Estimates, from a fitted model

ML-estimated bandgap [eV]
Cl$_6$Cs$_2$Sb$_2$ [I4/m, tetragonal], 2.37
Cu$_{0.55}$Ag$_{0.4}$InTe$_{1.6}$S$_{0.4}$, 0.97
zinc hydride (ZnH$_2$), 4.64
CoGeK$_2$O$_4$, 3.02
Sr$_3$CdIr$_{0.97}$Ge$_{0.03}$O$_6$ [R$\bar{3}$c, rhombohedral], 0.90
indium gallium antimonide (In$_{0.98}$Ga$_{0.02}$Sb) [F$\bar{4}$3m, cubic], 0.20
FeGeH$_9$N$_3$Si$_3$, 3.37
Fe0.75La0.25F3, 3.87
AgHoOSe, 2.18
AgBi$_2$O$_{11}$Sb$_3$, 2.74
Cs$_2$O$_{12}$S$_4$Zn$_3$, 5.55
mercury tungsten oxide (Hg$_3$W$_2$O$_9$), 3.18
AgBiCl$_6$Rb$_2$, 2.67
Cu2SrGeS3.28Se0.72, 2.36
In$_2$PbS$_{19}$Sb$_2$Tb$_8$, 1.95
As$_3$In$_6$S$_{10}$Tm$_3$, 1.53
neodymium barium vanadium oxide (NdBa$_2$VO$_6$) [Fm$\bar{3}$m, cubic], 2.97
Bi$_8$I$_2$S$_{11}$, 1.17
Li2C2F4, 5.90
Mg3GeO5, 6.21
AsCl$_8$Rb$_3$, 2.74
MgP$_2$S$_7$Sr, 3.31
Cu$_3$Ge$_4$Na$_2$S$_{12}$, 2.09
KSc3Be2Te7, 1.01